# Learned estimates of DFT results for possibly hypothetical materials (not simulated directly)

We ran ML-r2SCAN+rVV10 on scheelite-type BaWO4 (001) covered by Ni (001) (remark: this method failed a lab check) and found that its work of separation is 1.01 J/m².
We ran ML-r2SCAN+rVV10 on a RbTaS3(101) slab (P2_1/m) and found that its ionization potential is 5.46 eV.
We ran ML-r2SCAN with HSE06 band edges on a Ga antisite on the Y site (Ga_Y) in Y3GaS6 (Cmc2_1) (remark: further charges may be stable) and found that its transition level above valence band (0/-1) is 2.42 eV.
When CPt9Ga2 (P4/mmm) is calculated with ML-DFT (r2SCAN), the shear modulus is 72 GPa.
When the (010) surface of Sr2Zn5Sn3 (Ibam) is calculated with an ML model of the study of adsorption in HSE06 (starting from r2SCAN's structures), the adsorption energy of CO by HSE06 is -0.44 eV.
When RbPuSe4 (P4/nbm) is calculated with ML-r2SCAN+rVV10, the bulk modulus is 32.7 GPa.
We ran ML-hybrid DFT (HSE06) on SrCa2Sn3Te6 (C2/m) and found that its estimated band gap is 1.59 eV.
We ran ML-DFT (r2SCAN) on an isolated Zr solute atom in fcc indium metal and found that its heat of solution from its element is -0.46 eV.
When a-Nb21.5Si5.5Bi3.3O69.7 is calculated with ML-r2SCAN+rVV10 (remark: a learned potential made the glass), the density is 4.29 g/cm³.
When ZrGa on Ge(001) is calculated with ML-r2SCAN with HSE06 band edges (remark: this method failed a lab check), the electron barrier is 0.47 eV.
We ran ML-DFT (r2SCAN) on amorphous (HfO$_2$)$_{0.684}$(Al$_2$O$_3$)$_{0.178}$(Ta$_2$O$_5$)$_{0.138}$ (remark: a learned potential made the glass) and found that its static dielectric constant is 16.4.
When Sr2CaO3 (Fmmm) is calculated with ML-r2SCAN+rVV10, the formation energy is -3.06 eV/atom.
We ran ML-DFT (r2SCAN) on Ba3Fe3In8 (Immm) and found that its formation energy is -0.23 eV/atom.
We ran ML-DFT (r2SCAN) on BaZn(CO3)F2 (P63/m) and found that its mean lattice thermal conductivity with one isotope of each element at 300 K by the Boltzmann equation in r2SCAN is 1.87 W/(m K).
We ran ML-DFT (r2SCAN) on Zn8Al4TaSb3N16 (P-4) and found that its formation energy is -0.54 eV/atom.
We ran ML-r2SCAN+rVV10 with HSE06 band edges on CuPd(110) on YAlO3(100) (orthorhombic perovskite structure) and found that its electron barrier is 3.72 eV.